Estimates, from a fitted model

# ML-estimated bulk modulus [GPa]; ML-estimated enthalpy of formation from the elements [eV per atom]; ML-estimated rigidity [GPa]
Ba1 P2 Se4 22.4 -0.79 12.1
In-Ga compound InGa (Pm-3m, cubic) 46.2 -0.03 9.1
silver zirconium selenide Ag4Zr5Se12 63 -1.14 22.2
Cl2 H6 N2 Sr1 25.7 -0.98 13.4
Co-Cr-Fe-In compound CoCrFeIn 146 0.07 56
B1 H6 K1 Mg1 23.5 -0.28 15.3
B1 Ni1 Sm1 118 -0.48 46.1
cesium germanide Cs24Ge136 51 -0.10 28.3
barium gallium molybdenum oxide Ba2GaMoO6 159 -2.65 77
C4 Ge1 N4 16.4 0.46 9.9
Ba2 Dy1 Ni4 O8 123 -2.18 61
indium boride In2B13 161 0.06 112
ytterbium magnesium phosphide YbMg2P2 (P-3m1, trigonal) 63 -1.14 44.6
sodium nickel phosphide Na2NiP2 38.1 -0.52 20.8
P0.9975O0.0025 26.4 -0.04 20.8
P1 V2 194 -0.80 109